Estimated by a model fitted to DFT

With ML-estimated hybrid DFT (HSE06), we obtain for the lanthanum-rhenium pair (La_Mg–Re_Mg) in cubic MgO (magnesium oxide) (No. 225) (remark: shallow levels aren't counted) an ε(2+/+) − E_v of 4.38 eV.
Calculations on the beryllium-chromium pair (Be_i–Cr_i) in zinc-blende cadmium telluride with ML-estimated hybrid DFT (HSE06) yield a binding energy E_b (Be_i•• + Cr_i× ⇌ (Be_i-Cr_i)••, positive = bound) of 0.39 eV.